Read every value below as a machine-learned estimate of what the stated method would give, not as a calculation or measurement. Some random noise has been added.

At the ML-DFT-HSE06 level, the capture energy (drop in energy on adding one neutral interstitial to the neutral cluster) for a monovacancy with one Be substituted in its first shell in Ge (germanium) with an interstitial vanadium atom attached is about 3.0 eV.
Our ML-DFT-HSE06 estimate of the stepwise interstitial binding energy for a dopant-vacancy complex of composition In3V in α-germanium with the Li interstitial attached (remark: all defects neutral) is 0.8 eV.
The predicted stepwise interstitial binding energy for an interstitial Zr atom attached to a vacant site bordered by two Be in substitutional positions in diamond cubic Si (Fd-3m) (remark: all defects neutral), using ML-DFT-HSE06, is 3.7 eV.
The value we adopt for the ML-DFT-HSE06 interstitial binding energy (relative to the existing neutral cluster and a distant neutral interstitial, positive if bound) of interstitial Pt trapped by a dopant-vacancy complex of composition Bi4V in diamond cubic Si (Fd-3m, no. 227) is about 0.6 eV.
ML-DFT-HSE06 | a Pt–In defect pair (Pt$_{\mathrm{i}}$–In$_{\mathrm{Ge}}$) in zincblende GeSi (#216, an ordered alloy) | E$_{bind}$ (energy released on pairing) for neutral defects | 1.3 eV
For a system consisting of the Sc–F complex (Sc_Si–Fᵢ) in Si, the ML-DFT-HSE06 complex binding energy (neutral defects, positive = bound) is 2.3 eV.
